Machine-learning estimates, not calculations

ML-predicted HSE06 predicts that a complex of boron at a lanthanum site and tin on the lanthanum site in rhombohedral LaAlO3 in R-3c has an energy lowering upon pairing, B_La(+1) + Sn_La(+1) → B_La–Sn_La(+2) of 0.47 eV.

ML-estimated HSE06 predicts that As on Ge's site next to B on Si's site in zinc-blende SiGe (an ordered alloy) has a binding energy (positive if they attract) (between neutral defects) of 1.46 eV.

ML-HSE06 predicts that the nearest-neighbour pair of Nb on the C sublattice and one Se atom in place of a host C atom in 3C-SiC in F-43m (remark: shallow levels aren't counted) has a transition level below conduction band (+2/+1) of 0.08 eV.

estimated HSE06 predicts that a V_Zn vacancy beside Cd on the Ga site in InGaZnO4 in P2/m (an ordered alloy) (remark: shallow levels aren't counted) has a -2/-3 level below the conduction band minimum of 1.3 eV.

ML-estimated HSE06 predicts that a rhenium atom occupying a zirconium site next to titanium at a zirconium site in monoclinic ZrO2 (remark: shallow levels aren't counted) has a E(-1/-2) − E_VBM of 4.89 eV.

estimated HSE06 predicts that Ca substituting for Sn directly beside the Ti_Sn substitutional defect in cassiterite (SnO2) (remark: shallow levels aren't counted) has a +1/0 ionization level above the VBM of 0.61 eV.

ML-estimated HSE06 predicts that a complex of C at a Zr site and Te at an O site in Hf0.5Zr0.5O2 in hafnia's polar orthorhombic form, with Hf and Zr in alternate (001) planes has a binding energy (positive if they attract) (Fermi level at the conduction band's bottom) of 1.92 eV.

ML-HSE06 predicts that a complex of Ca at a Hf site and substitutional Ca on the Hf sublattice in monoclinic HfO2 has a complex binding energy for total charge -4 of -0.78 eV.

surrogate HSE06 predicts that substitutional tellurium on the arsenic sublattice beside rhenium substituting for gallium in In0.5Ga0.5As, with In and Ga in alternate (001) planes (the real alloy is mostly random) has a charge-neutral pair binding energy of 0.22 eV.

ML-predicted HSE06 predicts that P in interstitial configuration in charge state 0 in WS2 in P63/mmc (bulk 2H) has an activation energy for migration of 0.85 eV.

estimated r2SCAN predicts that substitutional Cl on the O sublattice diffusing with a O vacancy, q = +1 in BeO in P63mc (wurtzite) has a migration barrier of 5.1 eV.

surrogate HSE06 predicts that Nb on Ti's site next to Si on Ti's site in anatase TiO2 in I41/amd has an energy released by the reaction Nb_Ti(+1) + Si_Ti(0) → Nb_Ti–Si_Ti(+1) of 0.06 eV.

ML-estimated HSE06 predicts that a nearest-neighbor pair of a Li interstitial and the As vacancy in zinc-blende BAs has a binding energy when E_F lies at the valence band's top of 0.48 eV.

ML-r2SCAN gives interstitial vanadium diffusion in zinc-blende gallium(III) arsenide in F-43m (q=+1) a migration barrier of 0.9 eV.

ML-estimated HSE06 gives a nearest-neighbor pair of Zr replacing an Al atom and substitutional Ba on the Al sublattice in wurtzite AlN in P63mc a binding energy (positive if they attract) (Ba_Al(+1) + Zr_Al(+1) → Ba_Al–Zr_Al(+2)) of 0 eV.

ML-estimated HSE06 gives a complex of Sb replacing a Ga atom and a N atom at an interstitial site in wurtzite GaN (remark: shallow levels aren't counted) a transition level above valence band (+2/+1) of 1.03 eV.

surrogate HSE06 gives Mg on Ga's site next to Se on O's site in beta-Ga2O3 in C2/m an energy released by the reaction Mg_Ga(-1) + Se_O(+2) → Mg_Ga–Se_O(+1) of 1.02 eV.

ML-estimated HSE06 predicts that migration of interstitial Si in ZnO in P63mc (wurtzite, charge +2) has an energy barrier for diffusion (excluding formation) of 0.99 eV.

ML-estimated HSE06 gives an interstitial F atom with one Mn atom in an interstitial position as its nearest neighbour in c-Si a binding energy of the complex formed via F_i(-1) + Mn_i(+1) → F_i–Mn_i(0) of 1.3 eV.

ML-predicted HSE06 gives the As_Te-Hf_Zn pair in sphalerite ZnTe (remark: shallow levels aren't counted) a ε(+1/-1) referenced to the valence band edge of 1.8 eV.

ML-estimated HSE06 predicts that substitutional hydrogen on the germanium sublattice next to lithium replacing a germanium atom in diamond-cubic Ge in Fd-3m has an association energy for H_Ge(-3) + Li_Ge(-1) → H_Ge–Li_Ge(-4) of 0.03 eV.

ML-r2SCAN predicts that Sb_int with charge +3 in WSe2 in P63/mmc (bulk 2H) has a rate-limiting migration barrier of 1.55 eV.

ML-estimated HSE06 gives a vacancy of O next to interstitial Cu in α-quartz SiO2 in P3221 a binding energy associated with v_O(0) + Cu_i(0) → v_O–Cu_i(0) of 1.78 eV.

ML-r2SCAN gives vacancy-mediated Ag_Ga (V_Ga partner) carrying total charge +1 in GaSb (zinc-blende) a migration barrier of 1.37 eV.

estimated HSE06 gives the Al_Ge-S_O pair in rutile GeO2 in P42/mnm (remark: shallow levels aren't counted) a ε(+1/0) referenced to the valence band edge of 1.26 eV.

surrogate r2SCAN gives migration of interstitial nitrogen in AlAs in F-43m (zinc-blende, charge +2) a migration enthalpy of 1.62 eV.

estimated HSE06 predicts that Hf on Si's site next to a vacancy of N in β-Si3N4 (remark: shallow levels aren't counted) has a transition level above valence band (+3/+1) of 0.44 eV.

ML-estimated HSE06 predicts that Si occupying one La site next to substitutional Ga on the La site in hexagonal La2O3 in P-3m1 (remark: shallow levels aren't counted) has a ε(-1/-3) − E_V of 4.76 eV.

ML-estimated HSE06 gives a nearest-neighbor pair of a Na_i interstitial and substitutional Zr on the Cu sublattice in cuprite (Cu2O) a pair binding energy for a Fermi level at mid-gap of -0.45 eV.

surrogate HSE06 predicts that Na on Ca's site next to Ni on Ca's site in fluorite CaF2 has a pair binding energy (Na_Ca(-1) + Ni_Ca(-2) → Na_Ca–Ni_Ca(-3)) of -0.52 eV.

surrogate HSE06 gives a vacancy on the Al site next to an extra, interstitial Na atom in α-Al2O3 (remark: shallow levels aren't counted) a +2/+1 thermodynamic level (from VBM) of 0.48 eV.

surrogate HSE06 predicts that a vacancy on the O sublattice adjacent to a vanadium interstitial in Si2N2O in Cmc2_1 has a binding energy E_b for neutral pair from neutral constituents (energy released on pairing) of 1.91 eV.